A machine-learned model estimated all of the following values to approximate the stated functional; they are not calculations or measurements. Some random noise has been added.

Based on ML-estimated HSE06 hybrid DFT, the pairing energy for neutral pair from neutral constituents (positive = bound) for interstitial O next to interstitial Zn in Cu2O (Pn-3m) is estimated at 1.9 eV.
With the ML-estimated HSE06 hybrid DFT functional, the total binding energy (energy released on assembling the neutral cluster from isolated neutral defects) for the SnSe3V cluster in elemental silicon (Si) works out to about 8.57 eV.
With the ML-estimated HSE06 hybrid DFT functional, the binding energy (positive if they attract) (between neutral defects) for the Cl–W complex (Clᵢ–W_Ge) in rutile germania (#136) works out to about 1.4 eV.
[ML-estimated r2SCAN meta-GGA] The segregation energy (minimum dopant energy over interface sites minus its energy within the semiconductor) for an interface between Ti2Pd and Si(110) containing substitutional boron on the Si site (remark: an idealized interface) is about -0.8 eV.
For the relaxed separation work of the TiN(001)/HfC(001) (rock salt type) boundary decorated with chromium at 11.7 atoms per nm² (remark: this method has passed no lab check, and failed one on pairs that react), ML-estimated r²SCAN+rVV10 yields 3.2 J m⁻².
In this work, the interstitial binding energy (relative to the existing neutral cluster and a distant neutral interstitial, positive if bound) for an interstitial fluorine atom attached to the Te4V complex in diamond cubic Si (Fd-3m) at the ML-estimated HSE06 hybrid DFT level is 1.12 eV.
Question: For the gold interstitial at the boundary between Si(001) and a film of VRh (remark: an idealized interface), what is the segregation energy (minimum dopant energy over interface sites minus its energy within the semiconductor) in ML-estimated r2SCAN meta-GGA? Answer: -2.6 eV.
For the Co_i-V_Ga complex in zinc-blende GaP (F-43m, #216), the ML-estimated HSE06 hybrid DFT pair binding energy for neutral pair from neutral constituents (energy released on pairing) is 5.0 eV.
For reference, the ML-estimated HSE06 hybrid DFT binding energy of the complex (isolated defects minus complex) for neutral defects for a substitutional Pd impurity complexed with a substitutional Pd impurity in diamond cubic Si is 0.7 eV.
Going by ML-estimated HSE06 hybrid DFT, the binding energy Eb (isolated defects minus complex) for neutral pair from neutral constituents for Pt on Si's site next to interstitial Nb in diamond cubic Si (Fd-3m) should be 2.2 eV.
System: the Sn(100)/W-ended WC(0001) (tungsten carbide type) stack with fluorine at a coverage of 0.20 ML between the layers (remark: not checked against measurements); functional: ML-estimated r2SCAN meta-GGA; relaxed separation work (lower of the values for leaving the impurity on the film or on the substrate): 1.9 J m⁻².
The E_b (neutral pair from neutral constituents, isolated defects minus complex) obtained with ML-estimated HSE06 hybrid DFT for Cr on Si's site next to interstitial S in zinc-blende SiGe (F-43m, an ordered alloy) is 1.4 eV.
For the work of separation after relaxation for the V(110)/TiO2(100) (rutile structure) stack with zirconium at an areal density of 3.7 nm^-2 between the layers (remark: this method failed a lab check: a work of adhesion's change between two substrates), the ML-estimated r²SCAN+rVV10 value is 2.9 J m⁻².
Turning to the complex formed by the C interstitial and the Cu interstitial in rhombohedral perovskite LaAlO3, the ML-estimated HSE06 hybrid DFT binding energy of the complex (neutral pair from neutral constituents, energy released on pairing) amounts to 3.4 eV.
